Estimates from a network trained on simulations (not calculations)

Q: What does ML-r²SCAN+rVV10 give for the (101) facet of Tl2CaMgCl6 (space group C2/m, No. 12)?
A: The surface energy is 0.32 J/m².